Learned estimates of DFT results

* interface of Al0.125Ga0.875P with Al0.25Ga0.75As0.125P0.875, pseudomorphic on InP(110): ML-HSE06+SOC (remark: this method failed a lab check) conduction band offset E_c(Al0.25Ga0.75As0.125P0.875) − E_c(Al0.125Ga0.875P) 0.08 eV
* interface of In0.75Ga0.25P with Si0.25Ge0.75, pseudomorphic on Ge(110): ML-HSE06+SOC (remark: this method failed a lab check) conduction band offset E_c(Si0.25Ge0.75) − E_c(In0.75Ga0.25P) -0.06 eV
* In0.6875Al0.3125As/In0.25Al0.5625Ga0.1875As0.625Sb0.375 on InP(001): ML-HSE06+SOC (remark: this method failed a lab check) conduction band offset E_c(In0.25Al0.5625Ga0.1875As0.625Sb0.375) − E_c(In0.6875Al0.3125As) 0.57 eV
* interface of Ge with Si0.375Ge0.5Sn0.125, pseudomorphic on Si0.625Ge0.375(001): ML-HSE06+SOC (remark: this method failed a lab check) conduction band offset E_c(Si0.375Ge0.5Sn0.125) − E_c(Ge) -0.22 eV
* interface of GaAs with Al0.625Ga0.375As, pseudomorphic on InAs0.125P0.875(001): ML-HSE06+SOC (remark: this method failed a lab check) conduction band offset E_c(Al0.625Ga0.375As) − E_c(GaAs) 0.51 eV
* interface of Si0.15625Ge0.84375 with Si0.3125Ge0.6875, pseudomorphic on In0.875Al0.125As(001): ML-HSE06+SOC (remark: this method failed a lab check) conduction band offset E_c(Si0.3125Ge0.6875) − E_c(Si0.15625Ge0.84375) -0.03 eV
* InP/Zn0.75Cd0.25Se on GaSb(001): ML-HSE06+SOC (remark: this method failed a lab check) conduction band offset E_c(Zn0.75Cd0.25Se) − E_c(InP) 0.17 eV
* interface of In0.0625Ga0.9375Sb with In0.1875Ga0.8125As0.6875Sb0.3125, pseudomorphic on AlSb(001): ML-HSE06+SOC (remark: this method failed a lab check) conduction band offset E_c(In0.1875Ga0.8125As0.6875Sb0.3125) − E_c(In0.0625Ga0.9375Sb) -0.55 eV
* interface of ZnO with Al0.5625Ga0.4375N, pseudomorphic on Al0.5625Ga0.4375N(0001): ML-HSE06+SOC (remark: this method failed a lab check) conduction band offset E_c(Al0.5625Ga0.4375N) − E_c(ZnO) 1.10 eV
* interface of In0.1875Ga0.8125As0.5625P0.4375 with Hg0.0625Mg0.9375S, pseudomorphic on Al0.625Ga0.375P(001): ML-HSE06+SOC (remark: this method failed a lab check) conduction band offset E_c(Hg0.0625Mg0.9375S) − E_c(In0.1875Ga0.8125As0.5625P0.4375) -0.06 eV
* interface of Si0.84375Ge0.15625 with Zn0.1875Cd0.8125Se0.9375Te0.0625, pseudomorphic on GaSb(001): ML-HSE06+SOC (remark: this method failed a lab check) conduction band offset E_c(Zn0.1875Cd0.8125Se0.9375Te0.0625) − E_c(Si0.84375Ge0.15625) 0.32 eV
* interface of Al0.0625Ga0.9375As0.5Sb0.5 with In0.1875Al0.8125As0.8125Sb0.1875, pseudomorphic on In0.375Al0.625As(001): ML-HSE06+SOC (remark: this method failed a lab check) conduction band offset E_c(In0.1875Al0.8125As0.8125Sb0.1875) − E_c(Al0.0625Ga0.9375As0.5Sb0.5) 0.24 eV